Machine-learning estimates, not calculations

crystal & space group & case & method & remark & result \\
\hline
Hf0.5Zr0.5O2 in hafnia's polar orthorhombic form, with Hf and Zr in alternate (001) planes & - & complex of substitutional gallium on the hafnium sublattice and substitutional lanthanum on the hafnium sublattice & surrogate HSE06 & - & fixed-charge binding energy for Ga_Hf(0) + La_Hf(+1) → Ga_Hf–La_Hf(+1) 1.16 eV \\
MgO & Fm-3m & single Y atom replacing Mg adjacent to a single Mg atom replacing O & ML-HSE06 & - & binding energy associated with Mg_O(-2) + Y_Mg(0) → Mg_O–Y_Mg(-2) 1.62 eV \\
theta-Al2O3 & - & Na in place of one Al atom beside substitutional Hf on the Al sublattice & ML-HSE06 & - & binding energy for E_F pinned at mid-gap 1.21 eV \\
monoclinic O$_{2}$Zr & P2$_{1}$/c & complex formed by vanadium in an interstitial position and F replacing O & estimated DFT-HSE06 & shallow levels aren't counted & trap level E$_{t}$ − E$_{v}$ (+3/+2) 3 eV \\
4H-SiC & - & As(i)(+1) & ML-predicted HSE06 & - & rate-limiting migration barrier 2.37 eV \\
wurtzite GaN & - & complex of the N vacancy and a vacancy on the N site & estimated HSE06 & shallow levels aren't counted & (+2/+1) level measured from the valence band maximum 2.4 eV \\
C & - & Cd atom at an interstitial site in charge state +2, diamond-cubic & ML-HSE06 & - & hopping barrier for long-range diffusion 2.9 eV \\
HfO2 & - & interstitial Ni, q = +1, polar orthorhombic & ML-r2SCAN & - & activation energy for migration 1.78 eV \\
zinc-blende GaAs & - & C on As's site next to Nb on Ga's site & estimated HSE06 & shallow levels aren't counted & +1/0 level relative to the VBM 0.7 eV \\
BAs & - & substitutional Ta on the B sublattice diffusing with a B vacancy in charge state -2, zinc-blende & ML-r2SCAN & - & long-range migration barrier 3.43 eV \\
β-Ga2O3 & - & extra H atom between lattice sites in the first coordination shell of a single Se atom replacing O & ML-HSE06 & - & binding energy (positive if they attract) (Se_O(0) + H_i(+1) → Se_O–H_i(+1)) 0.04 eV \\
hafnon, HfSiO4 & - & I_O-La_Si complex & estimated HSE06 & - & pair binding energy for a Fermi level at the valence band's top 1.78 eV \\
WSe2 & - & S interstitial with charge -2, bulk 2H & estimated r2SCAN & - & activation energy for migration 1.39 eV \\
InP & F-43m & Au migration by the interstitial mechanism, zinc-blende, charge -1 & ML-r2SCAN & - & rate-limiting migration barrier 0.74 eV \\
zinc-blende ZnS & F-43m & C_S substitutional defect and a single Ni interstitial side by side & estimated HSE06 & shallow levels aren't counted & transition level above valence band (+1/0) 0.67 eV \\
α-quartz SiO2 & - & complex of the silicon vacancy and interstitial beryllium & ML-HSE06 & - & binding energy (Fermi level at mid-gap) 5.06 eV \\
fluorite-type CoSi2 & - & Zn_Si with a neighbouring V_Si & ML-predicted r2SCAN & - & energy barrier for diffusion (excluding formation) 1.79 eV \\
InGaZnO4 & P2/m & Al on the Ga site paired with K replacing a Ga atom, an ordered alloy & estimated HSE06 & - & binding energy evaluated at the valence band's top 0.17 eV \\
germanium & - & Al at a site normally held by Ge next to interstitial K & surrogate HSE06 & - & binding energy for Al_Ge(-1) + K_i(+1) → Al_Ge–K_i(0) 0.41 eV \\
ZnO & P63mc & S interstitial in charge state -2, wurtzite & ML-HSE06 & - & migration barrier 1.06 eV \\
hexagonal La2O3 & P-3m1 & nearest-neighbour configuration of interstitial Na and the Ga_O substitutional defect & ML-predicted HSE06 & - & energy gain upon Ga_O(-2) + Na_i(+1) → Ga_O–Na_i(-1) 0.61 eV \\
rutile TiO2 & - & complex of La at a Ti site and a F_i interstitial & estimated HSE06 & - & binding energy in the neutral charge state 1.02 eV \\
h-BN & - & complex of a nitrogen atom occupying a boron site and an extra, interstitial chlorine atom & estimated HSE06 & shallow levels aren't counted & +1/0 ionization level above the VBM 2.81 eV \\
tetragonal SrTiO3 & - & one N atom in an interstitial position with a single N atom replacing O as its nearest neighbour & ML-predicted HSE06 & - & binding energy (positive if they attract) (N_O(+1) + N_i(+1) → N_O–N_i(+2)) 1.24 eV \\